Rough figures, taken from calculations and perturbed at random

crystal  system  functional  transition level for -1/-2 relative to the VBM [eV]
monoclinic HfO2  Si_Hf substitutional defect next to Sc substituting for Hf  approximate HSE06  4.41